{"compound": "hexagonal LuN", "space_group": "No. 186", "system": "Lu_N defect", "method": "ML-r2SCAN with HSE06 band edges", "remark": "further charges may be stable", "acceptor ionization energy (0/−1) [eV]": 2.36}
{"compound": "tetragonal Ag2MgGeS4", "space_group": "No. 82", "system": "Mg_Ge defect", "method": "ML-HSE06", "remark": "further charges may be stable", "acceptor ionization energy (0/−1) [eV]": 0.65}
{"compound": "orthorhombic RbNi2NbS4", "space_group": "No. 40", "system": "As_S defect", "method": "ML-HSE06", "remark": "further charges may be stable", "acceptor ionization energy (0/−1) [eV]": 0.89}
{"compound": "cubic Ba2YSbO6", "space_group": "No. 225", "system": "N_O defect", "method": "ML-DD-RSH-CAM", "remark": "further charges may be stable", "acceptor ionization energy (0/−1) [eV]": 3.35}
{"compound": "monoclinic GeS2", "space_group": "No. 14", "system": "Ga_Ge defect", "method": "ML-r2SCAN+rVV10 with HSE06 band edges", "remark": "further charges may be stable", "acceptor ionization energy (0/−1) [eV]": 0.96}
{"compound": "monoclinic Cs2MoO2S2", "space_group": "No. 15", "system": "v_S defect", "method": "ML-HSE06", "remark": "further charges may be stable", "acceptor ionization energy (0/−1) [eV]": 3.52}
{"compound": "orthorhombic CdBeS2", "space_group": "No. 33", "system": "S_Be defect", "method": "ML-HSE06", "remark": "further charges may be stable", "acceptor ionization energy (0/−1) [eV]": 2.08}
{"compound": "monoclinic Be2Ge2As3P", "space_group": "No. 5", "system": "C_P defect", "method": "ML-r2SCAN with HSE06 band edges", "remark": "further charges may be stable", "acceptor ionization energy (0/−1) [eV]": 0.03}
{"compound": "tetragonal Mg2BaZnS4", "space_group": "No. 121", "system": "v_Ba defect", "method": "ML-HSE06", "remark": "further charges may be stable", "acceptor ionization energy (0/−1) [eV]": 0.84}
{"compound": "monoclinic AgGeSbO5", "space_group": "No. 15", "system": "N_O defect", "method": "ML-DD-RSH-CAM", "remark": "further charges may be stable", "acceptor ionization energy (0/−1) [eV]": 2.34}
{"compound": "triclinic In(SeO3)(OH)", "space_group": "No. 2", "system": "Mn_In defect", "method": "ML-HSE06", "remark": "further charges may be stable", "acceptor ionization energy (0/−1) [eV]": 2.41}
{"compound": "SrLa2Al2O7", "space_group": "I4/mmm", "system": "N on O's site", "method": "ML-DD-RSH-CAM", "remark": "further charges may be stable", "acceptor ionization energy (0/−1) [eV]": 2.93}